- TiSi4B4Ir8Au [Pm, no. 6]: ML-r2SCAN predicted Eg 0.00 eV
- WCuSeO2(310) slab [Pm-3m, no. 221]: ML-PBEsol electron work function 4.92 eV
- BeNb5V15B2As9 [P3], (11-22) surface: ML-r2SCAN surface energy per unit area 2.10 J/m^2
- AlSi gate on amorphous HfO2, with 4.5 O/nm² at the interface: ML-r2SCAN (remark: a learned potential made the glass; this method failed a lab check) effective work function (EWF) 3.58 eV
- TaN/InGaP2(001) contact: ML-r2SCAN interfacial energy -0.43 J/m^2
- SnCu2Fe2Ba3O10 [Pc, no. 7]: ML-r2SCAN (remark: without LO-TO splitting) top zone-centre optical mode 698 1/cm
- a-Hf0.36Ge0.51H0.13 (2.060 g/cm3): ML-r2SCAN+rVV10 (remark: a learned potential made the glass) modulus of elasticity in tension 99 GPa
- PdBi17Lu6O36 [P1, no. 1]: ML-HSE06 predicted Eg 2.07 eV
- Re2TiO7 [I-4m2], (100) surface: ML-r2SCAN surface energy per unit area 0.81 J/m^2
- Ni3Co2Fe5 [R3, no. 146]: ML-r2SCAN, quasi-harmonic to first order αV/3 at 300 K (r2SCAN) 11.0 ppm/°C
- GaCoSc2Se(001) slab [P4/nmm, no. 129]: ML-RPBE ΔE_H (RPBE) 0.47 eV
- TiZrScAgTe6(001) slab [P1, no. 1]: ML-RPBE ΔE_N (RPBE) 1.07 eV